A fitted model's guesses (not first-principles results).

KLiS3Zn2 [P42/mnm] by ML-r2SCAN meta-GGA => mh 1.28 m₀
Ba2HgO2Cl [R-3m] by ML-HSE06 hybrid DFT => predicted energy band gap 3.35 eV
cesium auride (110) contacted by PrMg (100) by ML-r2SCAN+rVV10 with HSE06 band edges (remark: this method failed a lab check; 4f levels left out) => n-type barrier height -0.16 eV
LaTi/alumina stack, interfacial oxygen 4.5 nm⁻² by ML-r2SCAN meta-GGA (remark: a learned potential made the glass) => ideal work of separation with unrelaxed surfaces 2.92 J/m2
amorphous Fe56Te44 by ML-r2SCAN with HSE06's shift (remark: a learned potential made the glass; this method failed a lab check) => predicted Tauc bandgap Eg 1.65 eV
tin sesquisulfide (001) contacted by Ni3Sn4 (100) by ML-r2SCAN+rVV10 with HSE06 band edges (remark: this method failed a lab check) => n-type barrier height 0.54 eV
amorphous ZrO2-Y2O3 (molar ratio 88.9:11.1) by ML-r2SCAN+rVV10 (remark: a learned potential made the glass) => energy of formation from the elements -3.72 eV atom⁻¹
RbSrTh2Tl6RhF20 [P-1] by ML-r2SCAN meta-GGA => shear modulus μ 13.4 GPa
amorphous Al2O3-Nb2O5-Na2O-B2O3 (molar ratio 52:24:14:10) by ML-r2SCAN with HSE06's shift (remark: a learned potential made the glass; this method failed a lab check) => predicted Tauc bandgap Eg 4.59 eV
Ag5Al10Cs2Na3Te20 [I-4] by ML-r2SCAN+rVV10 => bulk modulus K 32.2 GPa
amorphous Si21B31Co42Hf6 by ML-r2SCAN meta-GGA (remark: a learned potential made the glass; the modulus is about 15% above a fully relaxed glass's) => modulus of elasticity in tension 210 GPa
Al8NiY2 [P4/mmm] by ML-r2SCAN meta-GGA (remark: without LO-TO splitting) => ω_max(Γ) 361 cm⁻¹
amorphous SiO2/HfO2 gate stack with 75% Y–25% U oxide dipole layer by ML-r2SCAN meta-GGA (remark: a learned potential made the glass; this method failed a lab check; the HfO2 is largely crystalline) => shift in threshold voltage -0.282 V
V7Si [I4/mmm] by ML-r2SCAN meta-GGA => shear modulus μ 55 GPa
H5C8IBr7 [P-421m] by ML-r2SCAN+rVV10 => formation energy from the elements 0.08 eV atom⁻¹
Np6PuN12 [C2/m], (010) surface by ML-r2SCAN meta-GGA => E_surf 1.30 J/m2
amorphous La2O3-MgO-In2O3-SnO2 (molar ratio 30.7:40.9:15.3:13.1) by ML-r2SCAN+rVV10 (remark: a learned potential made the glass) => modulus of elasticity in tension 96 GPa
tantalum carbide (100) contact to single-layer tin monoxide by ML-r2SCAN+rVV10 => work of separation without relaxation 0.74 J/m2
K3SbTe3 [C2/c], (0 0 1) surface plane by ML-r2SCAN+rVV10 => ionization potential (IP) 4.37 eV
AsNO3Sr2 [Pnma], antisite nitrogen on the oxygen sublattice by ML-HSE06 hybrid DFT (remark: further charges may be stable) => ε(0/1-) − Ev 1.56 eV
amorphous Ta57Co33Y10 oxynitride with 25% N by ML-r2SCAN with HSE06's shift (remark: a learned potential made the glass; this method failed a lab check) => predicted Tauc bandgap Eg 3.56 eV
amorphous Te44Se28Sb15Ge13 by ML-r2SCAN+rVV10 (remark: a learned potential made the glass) => modulus of elasticity in tension 18.4 GPa
Ga3Hf4 [P6/mmm] by ML-r2SCAN meta-GGA => electron-phonon resistivity at 300 K 21.7 μΩ cm
Li2YbGeS4 [I-42m] by ML-DD-r2SCANH with spin-orbit coupling => predicted energy band gap 2.16 eV
Ce2Cl2O7Ta2 [R3m], temperature: 300 K by ML-r2SCAN+U => kL (no isotope scattering) 3.3 W m⁻¹ K⁻¹
CoO4Sb [Cmmm] by ML-HSE06 hybrid DFT => predicted energy band gap 2.70 eV
terbium orthophosphate (TbPO4) [I41/amd], oxygen-site fluorine, defect formation energy minimized over growth conditions by ML-r2SCAN with HSE06 band edges (remark: further charges may be stable) => defect formation energy E^f for a mid-gap Fermi level 1.47 eV
NO5Sc5 [C2/m], (1 0 -1) surface plane by ML-r2SCAN meta-GGA => WF 1.75 eV
RbCaNbS4 [P21/m] by ML-r2SCAN+rVV10 => mh 1.44 m₀
GaLa5Pt20Y4 [Cc] by ML-r2SCAN meta-GGA => shear modulus μ 48.2 GPa
CaLi2O2 [P-3m1] by ML-r2SCAN meta-GGA => total (electronic + ionic) dielectric constant 10.7
Ca2O6ReTi [P21/m] by ML-r2SCAN+U and HSE06 => ion-clamped dielectric constant 6.01